Surrogate-model predictions

## theta-Al2O3, nearest-neighbour pair of substitutional Zn on the Al site and substitutional C on the O site
estimated HSE06 results
remark: shallow levels aren't counted
transition level above valence band (+5/+4): 0.29 eV

## rhombohedral LaAlO3 (space group R-3c), single S atom replacing O with the Mo-on-La substitution as its nearest neighbour
ML-predicted HSE06 results
remark: shallow levels aren't counted
(-1/-2) level measured from the valence band maximum: 4.89 eV

## rock-salt MgO, Ag-on-Mg substitution in the first coordination shell of an interstitial N atom
ML-predicted HSE06 results
remark: shallow levels aren't counted
location of ε(+2/+1) above the valence band edge: 1 eV

## α-quartz GeO2 (space group P3121), Fe on Ge's site next to Nb on Ge's site
ML-predicted HSE06 results
remark: shallow levels aren't counted
energy of the +2/+1 transition above the valence band top: 0.51 eV